Every entry in this file is a machine-learned estimate of what the listed functional would return, not a calculated or measured result. Some random noise has been added.

What does surrogate HSE give for the trap binding energy (last interstitial only, all species neutral, positive if trapped) of diamond cubic elemental silicon containing an interstitial oxygen atom attached to the Bi3V complex? 1.2 eV.
For a system consisting of a Bi dopant on a Ge site complexed with the Au interstitial in zinc blende GeSi (ordered mixed crystal), the surrogate HSE E_b for neutral pair from neutral constituents (positive = bound) is 1.0 eV.
The surrogate HSE prediction for the pairing energy for neutral pair from neutral constituents (isolated defects minus complex) of the tantalum–aluminum complex (Ta_i–Al_i) in Ge is 1.5 eV.
Note on a pair made of a Cr interstitial defect and La incorporated on the Si sublattice in zinc-blende Si₀.₅Ge₀.₅ (alloy in an ordered configuration): pairing energy (positive if bound) for neutral pair from neutral constituents with surrogate HSE is about 2.3 eV.
Question: For silicon containing an interstitial palladium atom attached to a vacancy with four Mg on neighbouring lattice sites, what is the interstitial binding energy (relative to the existing neutral cluster and a distant neutral interstitial, positive if bound) in surrogate HSE? Answer: 2.7 eV.
The complex binding energy (neutral pair from neutral constituents, energy cost of separating the pair) for Ru replacing Ge adjacent to Sb replacing Si in zinc-blende Si0.5Ge0.5 (F-43m, cubic, alloy in an ordered configuration), according to surrogate HSE, is 1.43 eV.
If surrogate HSE is used for S on Si's site next to interstitial Nb in diamond cubic Si (Fd-3m), the resulting pair binding energy for neutral defects (energy cost of separating the pair) is 1.1 eV.
Turning to the defect in Ge made by adding interstitial hafnium to a single S3V defect, the surrogate HSE incremental binding energy (separate cluster and interstitial minus the combined complex, all neutral) amounts to 3.25 eV.
Note that the surrogate HSE trap binding energy (last interstitial only, all species neutral, positive if trapped) for the ruthenium interstitial added to a vacant site bordered by four Si in substitutional positions in Ge is 5.02 eV.
For one hafnium atom in an interstitial position attached to a vacancy with one S on neighbouring lattice sites in diamond-cubic Ge (Fd3̄m, cubic) (remark: all defects neutral), the surrogate HSE incremental interstitial binding energy is 3.3 eV.
